Task: estimate the ML model of the study of a defect (r2SCAN+rVV10, against HSE06's band edges, with one trapped carrier's self-interaction removed) result for Na_Pb in PbPtBr₆ in C2/c, no. 15 (remark: further charges may be stable).
Answer: defect's formation energy in mid-gap, under the growth that favours it 0.65 eV

Q: What does ML-r2SCAN with HSE06 band edges give for F_O in β-Lu₂Si₂O₇ (at the allowed chemical potentials that minimize its formation energy) (remark: further charges may be stable)?
A: The formation energy with Fermi level in mid gap is 0.16 eV.